- TaNi2/zinc oxide (000-1): ML-r²SCAN interfacial energy σ -0.35 J m-2
- HfAl3 on ZnO(000-1): ML-r2SCAN with HSE06 band edges (remark: this method failed a lab check) Ec − EF at the interface -0.10 eV
- Li4P2O7 (space group P-1): ML-r²SCAN effective mass (holes) 12.0 m0
- antifluorite-type sodium oxide (111)–molybdenum(110) interface: ML-r2SCAN+rVV10 with HSE06 band edges Ec − EF at the interface 2.41 eV
- AlN (space group P6_3mc, hexagonal), nickel replacing aluminum: ML-HSE06 (remark: further charges may be stable) (0/1-) charge transition level above the VBM 2.09 eV
- Ba6Sb2Te3 (space group R-3c, rhombohedral): ML-r2SCAN+rVV10 effective mass (holes) 1.00 m0
- ReZr on amorphous ZrO2: ML-r²SCAN (remark: a learned potential made the glass; this method failed a lab check) effective workfunction Φ_eff 3.71 eV
- CaLa10Th3Se8N6 (space group Cmmm): ML-r²SCAN electron-phonon resistivity at 300 K 57 micro-ohm cm
- Ba2CaMg15Fe18 (space group Cc, monoclinic): ML-r²SCAN Drude plasma energy ħΩ_p 1.95 eV
- Sc2Mn2GaAg (space group P3, trigonal): ML-r²SCAN Drude plasma energy ħΩ_p 1.70 eV
- K4IrAgSn9 (space group P1, triclinic), at 300 K: ML-r²SCAN κ_lat without phonon-isotope scattering 0.41 W/m-K
- melt-quenched amorphous Zn0.5In0.29Y0.21O1.25: ML-r2SCAN+rVV10 (remark: a learned potential made the glass) material density 5.92 g/cm3